Machine-learning estimates, not calculations

With surrogate HSE06, we obtain for As on Sb's site next to interstitial F in zinc-blende GaSb (F-43m) a binding energy (positive if they attract) (As_Sb(0) + F_i(+1) → As_Sb–F_i(+1)) of 0.18 eV.
With ML-estimated HSE06, we obtain for a pair made of an interstitial vanadium atom and substitutional As in C (Fd-3m) a binding energy (positive if they attract) (As_C(0) + vanadium_i(-1) → As_C–vanadium_i(-1)) of 2.94 eV.
Calculations on a pair made of a Ta-on-Hf substitution and a Lu-on-Hf substitution in ferroelectric orthorhombic HfO2 with estimated HSE06 yield a binding energy (positive if they attract) (between neutral defects) of 4.35 eV.
Calculations on a pair made of a W-on-Ga substitution and a Ti-on-Ga substitution in monoclinic Ga2O3 with ML-estimated HSE06 yield a binding energy (positive if they attract) (Ti_Ga(+1) + W_Ga(+3) → Ti_Ga–W_Ga(+4)) of -0.96 eV.
Calculations on S on Mo's site next to Sn on Mo's site in 2H-MoS2 (P63/mmc) with ML-estimated HSE06 yield a binding energy (positive if they attract) (S_Mo(0) + Sn_Mo(0) → S_Mo–Sn_Mo(0)) of 0.29 eV.
With ML-HSE06, we obtain for a pair made of an interstitial Fe atom and an Y-on-Ga substitution in GaN a binding energy (positive if they attract) (between neutral defects) of 0.29 eV.
With surrogate HSE06, we obtain for a pair made of a Mo-on-Al substitution and a Hf-on-Al substitution in AlN a binding energy (positive if they attract) (Hf_Al(+1) + Mo_Al(-1) → Hf_Al–Mo_Al(0)) of 1.17 eV.
Calculations on a pair made of an interstitial Ni atom and a Li-on-Mg substitution in MgO with estimated HSE06 yield a binding energy (positive if they attract) (between neutral defects) of 4.69 eV.
With ML-HSE06, we obtain for a pair made of a Fe-on-Ga substitution and an Al-on-Zn substitution in InGaZnO4 (P2/m) (modeled as an ordered alloy) a binding energy (positive if they attract) (Al_Zn(+1) + Fe_Ga(0) → Al_Zn–Fe_Ga(+1)) of 0.03 eV.
With ML-estimated HSE06, we obtain for a pair made of an interstitial Cu atom and an As-on-In substitution in InP a binding energy (positive if they attract) (As_In(+1) + Cu_i(+1) → As_In–Cu_i(+2)) of -0.14 eV.
Calculations on Li on Be's site next to N on O's site in wurtzite BeO (P63mc) with estimated HSE06 yield a binding energy (positive if they attract) (between neutral defects) of 1.74 eV.
Calculations on a pair made of an interstitial F atom and a Ga-on-Hf substitution in ordered Hf0.5Zr0.5O2 (Pc) (modeled as an ordered alloy) with surrogate HSE06 yield a binding energy (positive if they attract) (Fermi level at the host's own trapped hole's level) of 0.72 eV.
Calculations on F on Te's site next to In on Cd's site in zinc-blende CdTe (F-43m) with estimated HSE06 yield a binding energy (positive if they attract) (between neutral defects) of 0.85 eV.
Calculations on a pair made of a P-on-As substitution and a Ba-on-Ga substitution in GaAs with ML-predicted HSE06 yield a binding energy (positive if they attract) (Ba_Ga(-1) + P_As(0) → Ba_Ga–P_As(-1)) of 0.26 eV.
With ML-HSE06, we obtain for a pair made of a P-on-Si substitution and a C-on-O substitution in HfSiO4 (I4_1/amd) a binding energy (positive if they attract) (Fermi level at the conduction band's bottom) of -1.76 eV.
Calculations on a pair made of a Ta-on-B substitution and a P-on-B substitution in c-BN with ML-HSE06 yield a binding energy (positive if they attract) (P_B(0) + Ta_B(0) → P_B–Ta_B(0)) of 1.63 eV.
With ML-HSE06, we obtain for a pair made of a P vacancy defect and a Zr-on-Ga substitution in GaP a binding energy (positive if they attract) (Zr_Ga(+1) + v_P(+1) → Zr_Ga–v_P(+2)) of 0.31 eV.
With ML-predicted HSE06, we obtain for Ag on Y's site next to interstitial F in cubic Y2O3 (Ia-3) a binding energy (positive if they attract) (Ag_Y(-1) + F_i(0) → Ag_Y–F_i(-1)) of 1.16 eV.
Calculations on a pair made of a N-on-O substitution and a C-on-O substitution in A-type La2O3 with ML-estimated HSE06 yield a binding energy (positive if they attract) (C_O(+2) + N_O(-1) → C_O–N_O(+1)) of 2.04 eV.
With ML-HSE06, we obtain for a pair made of a native Si interstitial and an interstitial H atom in Si a binding energy (positive if they attract) (H_i(+1) + Si_i(0) → H_i–Si_i(+1)) of 2.53 eV.
Calculations on a pair made of a P-on-Zn substitution and a Na-on-Zn substitution in ZnO with estimated HSE06 yield a binding energy (positive if they attract) (Na_Zn(-1) + P_Zn(+1) → Na_Zn–P_Zn(0)) of 0.81 eV.
With ML-HSE06, we obtain for a pair made of a Si vacancy defect and a B-on-Si substitution in β-Si3N4 a binding energy (positive if they attract) (B_Si(0) + v_Si(0) + h⁺ → B_Si–v_Si(+1)) of 1.69 eV.
Calculations on a pair made of substitutional Te and substitutional S in Ge with ML-predicted HSE06 yield a binding energy (positive if they attract) (S_Ge(0) + Te_Ge(+2) + 2 e⁻ → S_Ge–Te_Ge(0)) of 1.67 eV.
Calculations on Cu on Si's site next to Ge on Si's site in α-quartz SiO2 (P3221) with ML-predicted HSE06 yield a binding energy (positive if they attract) (Cu_Si(-3) + Ge_Si(0) → Cu_Si–Ge_Si(-3)) of 0.19 eV.